Surrogate-model predictions

Crystal; Method; Remark; Work of separation [J/m²]
Rb2S(110) grown on YF3(010); surrogate r2SCAN+rVV10; -; 0.4
TiC(100) grown on Ti2AlC(0001); surrogate r2SCAN+rVV10; -; 4.1
In(110) grown on KAlF4(001); surrogate r2SCAN+rVV10; this method failed a lab check: work of separation; 0.17
Pnma CoB(001) on Fm-3m ScS(100); surrogate r2SCAN+rVV10; -; 2.3
I4/mmm Ca4Sb2O(001) on Pnma BaCl2(100); surrogate r2SCAN+rVV10; -; 0.59
HfMo2(100) grown on MgSc2S4(100); surrogate r2SCAN+rVV10; this method failed a lab check: work of separation; 2.89
Ho(0001) grown on Ti2C(110); surrogate r2SCAN+rVV10; -; 3.63
Al(111) grown on Pt2Si3(0001); surrogate r2SCAN+rVV10; -; 2.6
Pm-3m K3OI(110) on R-3m B6P(10-11); surrogate r2SCAN+rVV10; -; 0.43
tetragonal HfO2(100) grown on hexagonal GaN(11-20); surrogate r2SCAN+rVV10; -; 1.64
Cr(100) grown on ZrB2(10-11); surrogate r2SCAN+rVV10; -; 3.82
Pt-terminated PtCoO2(0001) with a Pb(111) overlayer; surrogate r2SCAN+rVV10; this method has passed no lab check, and failed one on pairs that react; 3.54
cubic SrZrO3(100) grown on SrZn2P2(10-11); surrogate r2SCAN+rVV10; -; 1.22
InSb(110) grown on hexagonal CdS(11-20); surrogate r2SCAN+rVV10; -; 0.39
Zr-terminated SrZrO3(101) with a Ru(0001) overlayer; surrogate r2SCAN+rVV10; this method failed a lab check: a work of adhesion's change between two substrates; 1.61
Na3As(10-10) grown on YOF(0001); surrogate r2SCAN+rVV10; -; 0.31
Pt(111) grown on LaCuOSe(101); surrogate r2SCAN+rVV10; this method failed a lab check: work of separation; 1.66
Ti(10-10) grown on Hf2Te(001); surrogate r2SCAN+rVV10; -; 2.55
ZrPtGe(100) grown on Pt3Ge2(001); surrogate r2SCAN+rVV10; -; 3.38
ZrSi2(021) grown on Re(0001); surrogate r2SCAN+rVV10; -; 4.29
Cu3Sn(001) grown on SrAgP(10-10); surrogate r2SCAN+rVV10; this method failed a lab check: work of separation; 1.18
TiTc(100) grown on BeO2H2(001); surrogate r2SCAN+rVV10; this method failed a lab check: work of separation; 2.35
KLaTe2(0001) grown on InTaO4(010); surrogate r2SCAN+rVV10; -; 0.28
Rh(100) grown on PtSi(101); surrogate r2SCAN+rVV10; -; 4.1
Zr5Si3(10-10) grown on MgSiAs2(110); surrogate r2SCAN+rVV10; this method failed a lab check: work of separation; 2.53
P-3m1 TiTe2(0001) on F-43m GaP(111)B; surrogate r2SCAN+rVV10; this method failed a lab check: work of separation; 0.48
TaB(111) grown on SrPd2(100); surrogate r2SCAN+rVV10; -; 2.96
Ti(10-10) grown on Pd2Si(0001); surrogate r2SCAN+rVV10; -; 4.14
P4/mmm FePt(101) on Im-3m V(110); surrogate r2SCAN+rVV10; -; 5.15
LuIr2(110) grown on LaZn(110); surrogate r2SCAN+rVV10; -; 3.76
GeSe(100) grown on KSnAs(10-10); surrogate r2SCAN+rVV10; -; 0.46
Al2SiO5(001) with a La(111) overlayer; surrogate r2SCAN+rVV10; this method failed a lab check: a work of adhesion's change between two substrates; 1.78